At the ML-DFT (r2SCAN) level, Mg2CuAgBi2 [Pm] shows a formation energy from the elements of -0.15 eV/atom. According to ML-r2SCAN+rVV10, NiIrI6 [C2] has a formation energy from the elements of -0.19 eV/atom.